Machine-learning estimates, not calculations

Calculations on a TiAl3(001)/SiO2(001) [P4_32_12] stack with estimated r2SCAN+rVV10 (remark: this method failed a lab check: work of separation) yield an interface separation energy of 2.54 J/m².

With estimated r2SCAN+rVV10, we obtain for P-4m2 AlInAs2(100) [zincblende (110)] on Pnma YScO3(001) an interface separation energy of 1.99 J/m².

With estimated r2SCAN+rVV10, we obtain for P63/mmc Co(0001) on R-3m Ca2AsI(10-11) (remark: this method failed a lab check: work of separation) an interface separation energy of 1.09 J/m².

With estimated r2SCAN+rVV10, we obtain for P63/mmc Tl(0001) on Fdd2 Ba3P4(100) (remark: this method failed a lab check: work of separation) an interface separation energy of 0.8 J/m².

Calculations on an YSb(100)/InI(001) stack with estimated r2SCAN+rVV10 (remark: this method failed a lab check: work of separation) yield an interface separation energy of 0.43 J/m².

With estimated r2SCAN+rVV10, we obtain for a WSi2(001)/PbSe(110) stack (remark: this method failed a lab check: work of separation) an interface separation energy of 1.3 J/m².

Calculations on a NiAl(110)/Sr4As2O(001) stack with estimated r2SCAN+rVV10 (remark: this method failed a lab check: work of separation) yield an interface separation energy of 0.97 J/m².

With estimated r2SCAN+rVV10, we obtain for a VRh3(100)/KLaS2(10-14) stack (remark: this method failed a lab check: work of separation) an interface separation energy of 1.61 J/m².

Calculations on a VB2(10-12)/Al(111) stack with estimated r2SCAN+rVV10 yield an interface separation energy of 3.15 J/m².

With estimated r2SCAN+rVV10, we obtain for a Cu(111)/ThN(100) stack an interface separation energy of 2.37 J/m².

Calculations on a SiGe(110)/RbLaO2(10-14) stack with estimated r2SCAN+rVV10 yield an interface separation energy of 0.7 J/m².

Calculations on a PtCoO2(0001)/CaMgC2O6(10-11) stack with estimated r2SCAN+rVV10 (remark: this method failed a lab check: work of separation) yield an interface separation energy of 1.19 J/m².

With estimated r2SCAN+rVV10, we obtain for a SbI3(01-12)/Si3Ge(110) [diamond structure (100)] stack an interface separation energy of 1.49 J/m².

With estimated r2SCAN+rVV10, we obtain for Pnnm InS(100) on P4/nmm AgLaOS(102) an interface separation energy of 0.85 J/m².

With estimated r2SCAN+rVV10, we obtain for a TaB2(10-12)/YPtSb(110) stack (remark: this method failed a lab check: work of separation) an interface separation energy of 3.05 J/m².

Calculations on a Ti5Si3(0001)/tetragonal MoO2(100) stack with estimated r2SCAN+rVV10 yield an interface separation energy of 2.94 J/m².